Surrogate-model predictions

compound, theory, remark, result
ThP(100) [Fm-3m]/HfC(100) [Fm-3m] stack, surrogate r2SCAN+rVV10, -, ideal work of separation (W_sep) 1.3 J m-2
P4/nmm BiOF(001) on Fm-3m SrS(100), surrogate r2SCAN+rVV10, -, ideal work of separation (W_sep) 0.6 J m-2
YPt₂(111) [Fd-3m]/PdSb₂(111) [Pa-3] stack, surrogate r2SCAN+rVV10, -, ideal work of separation (W_sep) 2.8 J m-2
Nb₃Sn(100) [Pm-3n]/LaN(100) [Fm-3m] stack, surrogate r2SCAN+rVV10, this method failed a lab check: work of separation, ideal work of separation (W_sep) 2.4 J m-2
K(110) on TiO2(100) (rutile structure), surrogate r2SCAN+rVV10, this method failed a lab check: a work of adhesion's change between two substrates, separation work 1.1 J m-2
Ti₂AlN(0001) [P6₃/mmc]/BaAl₂O₄(0001) [P6₃22] stack, surrogate r2SCAN+rVV10, this method failed a lab check: work of separation, ideal work of separation (W_sep) 2.4 J m-2
P63/mmc Ti(10-10) on R-3m SrSn2As2(0001), surrogate r2SCAN+rVV10, -, ideal work of separation (W_sep) 2.3 J m-2
TbHg(111) [Pm-3m]/MgS(100) [Fm-3m] stack, surrogate r2SCAN+rVV10, this method failed a lab check: work of separation, ideal work of separation (W_sep) 1 J m-2